Machine-learning estimates, not calculations

Calculations on Br_i migration in AlAs (q=+3) with ML-predicted r2SCAN meta-GGA yield a migration barrier of 1.75 eV. Calculations on Re migration by the vacancy mechanism in Nb [Im-3m] (bcc, on Nb's site, paired with a vacancy of Nb) with estimated r2SCAN meta-GGA yield a migration barrier of 1.62 eV. With surrogate r2SCAN meta-GGA, we obtain for F_i migration in Ir a migration barrier of 0.55 eV. With surrogate HSE06 hybrid DFT, we obtain for Pt migration by the interstitial mechanism in GeO2 [P42/mnm] (rutile, charge +1) a migration barrier of 0.68 eV. With surrogate r2SCAN meta-GGA, we obtain for Fe_i migration in AlN (q=+1) a migration barrier of 1.3 eV. Calculations on vacancy-assisted diffusion of substitutional Se on Ge sites in Ge (q=0) with ML-predicted HSE06 hybrid DFT yield a migration barrier of 1.39 eV. Calculations on F_i migration in rock-salt TaC with ML-estimated r2SCAN meta-GGA yield a migration barrier of 1.14 eV. With estimated r2SCAN meta-GGA, we obtain for Be migration by the interstitial mechanism in Cu2O [Pn-3m] (cuprite, charge +2) a migration barrier of 0.63 eV. With ML-predicted r2SCAN meta-GGA, we obtain for vacancy-assisted diffusion of substitutional In on Ti sites in rock-salt TiC a migration barrier of 4.77 eV. With ML-predicted r2SCAN meta-GGA, we obtain for Nb migration by the interstitial mechanism in Al2O3 [R-3c] (corundum, charge +5) a migration barrier of 4.69 eV. With surrogate r2SCAN meta-GGA, we obtain for Sb_i migration in fluorite-type CaF2 (q=+5) a migration barrier of 2.91 eV. With ML-r2SCAN meta-GGA, we obtain for Ta migration by the vacancy mechanism in Ga2O3 [C2/m] (β-phase, on Ga's site, paired with a vacancy of Ga, charge -1) a migration barrier of 2.65 eV. Calculations on S migration by the interstitial mechanism in ZnSe [F-43m] (zinc-blende, charge 0) with ML-estimated HSE06 hybrid DFT yield a migration barrier of 0.73 eV. With ML-predicted HSE06 hybrid DFT, we obtain for vacancy-assisted diffusion of substitutional C on O sites in garnet Y3Al5O12 (q=0) a migration barrier of 1.81 eV. With ML-predicted r2SCAN meta-GGA, we obtain for K_i migration in rutile SnO2 (q=+1) a migration barrier of 0.43 eV. Calculations on Sn_i migration in GaN (q=0) with ML-estimated r2SCAN meta-GGA yield a migration barrier of 1.35 eV. With ML-predicted r2SCAN meta-GGA, we obtain for vacancy-assisted diffusion of substitutional Ru on Si sites in 4H-SiC (q=-1) a migration barrier of 3.57 eV. Calculations on vacancy-assisted diffusion of substitutional P on O sites in α-quartz SiO2 (q=+3) with surrogate r2SCAN meta-GGA yield a migration barrier of 3.59 eV. Calculations on vacancy-assisted diffusion of substitutional F on O sites in wurtzite BeO (q=+3) with estimated r2SCAN meta-GGA yield a migration barrier of 1.84 eV. Calculations on Ni_i migration in bulk 2H-WSe2 (q=+1) with ML-estimated r2SCAN meta-GGA yield a migration barrier of 0.88 eV. With estimated r2SCAN meta-GGA, we obtain for vacancy-assisted diffusion of substitutional Pd on Rh sites in Rh a migration barrier of 1.84 eV. Calculations on Ni_i migration in tetragonal ZrO2 (q=+2) with ML-estimated r2SCAN meta-GGA yield a migration barrier of 2.15 eV. Calculations on O migration by the vacancy mechanism in C [Fd-3m] (diamond-cubic, on C's site, paired with a vacancy of C, charge 0) with estimated r2SCAN meta-GGA yield a migration barrier of 6.14 eV. Calculations on Au_i migration in MgO (q=+3) with surrogate HSE06 hybrid DFT yield a migration barrier of 1.52 eV. Calculations on Pt_i migration in rhombohedral LaAlO3 (q=+2) with surrogate r2SCAN meta-GGA yield a migration barrier of 2.47 eV. With surrogate HSE06 hybrid DFT, we obtain for Ge_i migration in rhombohedral LiTaO3 (q=0) a migration barrier of 0.7 eV. With estimated r2SCAN meta-GGA, we obtain for vacancy-assisted diffusion of substitutional H on W sites in W a migration barrier of 1.26 eV. With surrogate r2SCAN meta-GGA, we obtain for Ti_i migration in ZnTe (q=+4) a migration barrier of 1.59 eV. Calculations on Pd_i migration in monoclinic HfO2 (q=0) with ML-r2SCAN meta-GGA yield a migration barrier of 2.34 eV. Calculations on Mn migration by the interstitial mechanism in Si2N2O [Cmc21] (orthorhombic, charge +3) with ML-predicted r2SCAN meta-GGA yield a migration barrier of 0.56 eV. With ML-r2SCAN meta-GGA, we obtain for N_i migration in GaP (q=+1) a migration barrier of 1.33 eV. Calculations on interstitial vanadium diffusion in GaSb (q=0) with surrogate r2SCAN meta-GGA yield a migration barrier of 0.93 eV.